Values estimated by a neural network for known or invented materials:

Compound & Symmetry & Functional & Energy of formation [eV per atom] \\
\hline
Cs₂₀Ag₂Cu₈GeNb₈CrTe₄₀ & C2, #5 & ML-r2SCAN & -0.80 \\